ML-r2SCAN meta-GGA predicts that Rh$_{5}$Mo$_{9}$NiV$_{12}$Nb$_{6}$ (Immm) has a formation energy of -0.25 eV/atom. ML-r2SCAN meta-GGA gives a (01-11)-oriented Ni$_{18}$Ga$_{6}$Mn$_{6}$Sc$_{28}$La$_{9}$ surface (P3m1) a surface energy of 1.33 J/m2. ML-r2SCAN meta-GGA predicts that a neutral As monovacancy (VAs) in calcium nickel arsenide CaNi$_{2}$As$_{2}$ (I4/mmm) (As-rich regime) has a formation energy of 2.20 eV. ML-RPBE gives the (01-13) face of sodium calcium nitride Na$_{4}$Ca$_{2}$N (P-3m1) an adsorption energy of N by RPBE of 0.41 eV.